Estimated by a model fitted to DFT

According to surrogate r2SCAN+rVV10, Pm-3m MgAg(100) on Pnma TiSi(210) has a work of separation of 1.84 J/m².
At the surrogate r2SCAN+rVV10 level, HfN(100)/KBr(100) (remark: this method failed a lab check: work of separation) shows a work of separation of 0.48 J/m².
According to surrogate r2SCAN+rVV10, SrHfO3(010)/Ba2ZrO4(001) has a work of separation of 2.8 J/m².
At the surrogate r2SCAN+rVV10 level, Cr3C2(001)/ScPt3(111) shows a work of separation of 4 J/m².
According to surrogate r2SCAN+rVV10, In(001)/BPO4(100) (remark: this method failed a lab check: work of separation) has a work of separation of 0.27 J/m².
According to surrogate r2SCAN+rVV10, the Ca(001)/SiO2(0001) (quartz type) interface (remark: this method failed a lab check: a work of adhesion's change between two substrates) has a work of separation of 0.3 J/m².
According to surrogate r2SCAN+rVV10, FeNi3(111)/NiTiO3(0001) (remark: this method failed a lab check: work of separation) has a work of separation of 0.96 J/m².
At the surrogate r2SCAN+rVV10 level, P4/mbm Ta3B2(110) on I-42d CuInSe2(101) (remark: this method failed a lab check: work of separation) shows a work of separation of 2.73 J/m².
At the surrogate r2SCAN+rVV10 level, Gd2BiO2(103)/BaGeO3(001) (remark: this method failed a lab check: work of separation) shows a work of separation of 1.16 J/m².
According to surrogate r2SCAN+rVV10, the In(101)/scheelite-structured CaWO4(112) interface (remark: this method failed a lab check: a work of adhesion's change between two substrates) has a work of separation of 0.43 J/m².
At the surrogate r2SCAN+rVV10 level, RhTe(10-10)/ZnSnP2(110) (remark: this method failed a lab check: work of separation) shows a work of separation of 1.28 J/m².
According to surrogate r2SCAN+rVV10, Pt2Ge(10-10)/AlF3(0001) (remark: this method failed a lab check: work of separation) has a work of separation of 0.4 J/m².
According to surrogate r2SCAN+rVV10, VTc(100)/YB2(10-11) has a work of separation of 4.39 J/m².
At the surrogate r2SCAN+rVV10 level, Ba2TiSi2O8(100)/Na3P(10-10) shows a work of separation of 0.96 J/m².
At the surrogate r2SCAN+rVV10 level, Mg2Si(110)/La3TaO7(001) shows a work of separation of 1.11 J/m².
At the surrogate r2SCAN+rVV10 level, Pmc21 AlGaN2(110) [wurtzite (10-10)] on Cmc21 Ag2GeS3(100) shows a work of separation of 0.72 J/m².